Machine-learning estimates, not calculations

* I4/mmm Ba2ZrS4(110)/F-43m ZnS(110): ML-r²SCAN+rVV10 ideal work of separation (W_sep) 0.48 J m⁻²
* I-43d Th3P4(110)/P6_222 CrSi2(10-10): ML-r²SCAN+rVV10 ideal work of separation (W_sep) 3.12 J m⁻²
* Fddd TiGe2(111) on Pm-3m RuAl(110): ML-r²SCAN+rVV10 ideal work of separation (W_sep) 3.25 J m⁻²
* I4/mmm TiAl3(112)/Cmmm BiTi8O7(010): ML-r²SCAN+rVV10 ideal work of separation (W_sep) 1.87 J m⁻²
* P4/mbm Hf3Si2(110) on I4/m Nb5Te4(100): ML-r²SCAN+rVV10 ideal work of separation (W_sep) 2.79 J m⁻²
* P-6m2 WC(10-10)/Fd-3m ZnCr2O4(100): ML-r²SCAN+rVV10 (remark: this method failed a lab check: work of separation) ideal work of separation (W_sep) 1.88 J m⁻²
* F-43m InP(100)/P6_3/mmc AgCoO2(10-10): ML-r²SCAN+rVV10 ideal work of separation (W_sep) 1.43 J m⁻²
* La(111)/Li2SiO3(100) interface: ML-r²SCAN+rVV10 (remark: this method failed a lab check: a work of adhesion's change between two substrates) separation work 0.69 J m⁻²